Surrogate-model predictions

When a complex of K at the Hf position and W at the Hf position in polar orthorhombic hafnia (Pca2_1) is calculated with ML-estimated DFT-HSE06, the complex binding energy (energy released on pairing) for E_F at midgap is 1.58 eV.